Estimates, from a fitted model

For each compound: ML-estimated optical dielectric constant; ML-estimated linear thermal expansion coefficient [10⁻⁶/K]; ML-estimated bulk modulus [GPa]
SnBaS₃: 6.6, 14, 53
F₂: 2.2, 44, 4.01
BeIn₂S₄: 5.9, 11, 62
PrH₃: 8, 14, 75
LaSbTe₃: 20, 16, 40.9
Fe₁₂Mg₂Sr₂O₂₂: 4.8, 9, 151
WSe₁.₅₈Te₀.₄₂: 13, 8.0, 49.0
Nd2Zn2O5 (Pna21): 4.2, 11, 135
Fe₂CaS₄: 7.7, 16, 42.3
Sm2NiO4: 4.7, 12, 147
AlO4PrSr: 3.9, 10, 151
PdCl: 6.9, 25, 35.2
SrHf₀.₂₁Ti₀.₇₉O₃: 5.0, 10, 163
RbSbBr4: 4.1, 38, 11.3
Mo₂ScRbO₈ (#164): 3.2, 17, 25.9
V₃N₅: 14, 7.8, 186
MnTaLiGe₂O₉: 4.3, 7.3, 115
Cu₃CaSi₄O₁₂: 3.3, 6.8, 146
K3AlS3: 3.3, 26, 23.3
MnRb₂H₆: 2.8, 27, 14.4
Ge₂Sb₂SeS₄: 11, 14, 32.4
Nd3ReS7 (Cmcm): 8, 11, 77
Cd₃Mg₄Te₇: 5.8, 4.6, 38.6
CuInSe1.9Te0.1: 8, 8, 55
RbB₃P₂S₁₀ (#88): 4.3, 22, 15.8
C₀.₁₁N₀.₈₉: 2.8, 35, 9.0
Zn₃LiCsBr₈: 3.0, 29, 14.3
TcNiBr₆: 5.3, 26, 15.9
MnBi₀.₀₈Sb₁.₉₂Te₄: 30, 16, 29.6
Sr4ZrP4: 7.6, 13, 49.2
K₀.₉₄Rb₀.₀₆Cl: 2.2, 39, 17.9
BiVF8: 2.8, 21, 22.0